Approximate values from a learned model for possibly hypothetical materials

We ran ML-r²SCAN on glassy SiO$_2$-B$_2$O$_3$-HfO$_2$ (14.9 mol% B$_2$O$_3$ and 10.3 mol% HfO$_2$, balance SiO$_2$) (remark: a learned potential made the glass) and found that its static dielectric constant ε$_0$ is 4.37.
When Ag2 F6 Zr1 [Immm] is calculated with ML-r²SCAN, the formation energy is -2.80 eV atom⁻¹.
When Mo1 O4 Y1 [Cmmm] is calculated with ML-r²SCAN+U, the bulk modulus K is 189 GPa.
When Ca3 Tb4 Y2 [Cmm2] is calculated with ML-r²SCAN, the G is 17.8 GPa.
When As1 Be2 Ca1 F3 [P2$_1$/m] is calculated with ML-r²SCAN, the electron band mass is 0.68 m_e.
We ran an ML model of a dielectric-dependent hybrid+SOC on YSc0.75In0.25O3/LaScO3 on Y0.5Bi0.5ScO3(001) (remark: this method failed a lab check) and found that its valence-band edge of YSc$_{0.75}$In$_{0.25}$O$_3$ above that of LaScO$_3$ is -0.04 eV.
When a TiCu$_2$Al/InGaP$_2$(110) Schottky contact is calculated with ML-r²SCAN, the specific interfacial energy is 0.68 J/m^2.
We ran ML-r²SCAN on La3Cu4Sn4 [Immm] and found that its unscreened plasma frequency ω$_p$ from the r²SCAN functional is 2.77 eV.